Estimates, from a fitted model

ML-estimated formation energy [eV atom⁻¹]:
NO5Sb is -0.67
ordered Co2Si0.75Ge0.25 is -0.37
Gd5P3 is -1.38
Nd0.7La0.3B5.86 is -0.50
TaGa is -0.29
PRhO4 is -1.79
Eu2Cu17 is -0.09
Br2CaH4O2 is -1.52
CuGeN2 is 0.08
CaPN2 is -1.19
Dy3Bi5O12 is -2.25
Ca1.4Co1.6O4 is -2.09
RuBr2O is -0.68
Ba2SrNb2O8 is -3.18
RbFeBr4 (P21/c) is -1.18
AlTl3O3 (P63/m) is -1.54